Machine-learning estimates, not calculations

2H-MoS₂, pair made of a C-for-S substitution and a Ga-for-Mo substitution | estimated HSE06 (remark: shallow levels aren't counted) | E(0/-) - E_VBM: 0.33 eV